{"compound": "Ho5 Pd1 Zn2", "space_group": "I4/mmm", "method": "ML-r2SCAN", "Im ε_inter at ħω = 2 eV": 15.5}
{"compound": "Cu3 Mn3 O8", "space_group": "P43212", "method": "ML-r2SCAN+U", "electron density-of-states effective mass [m0]": 1.51}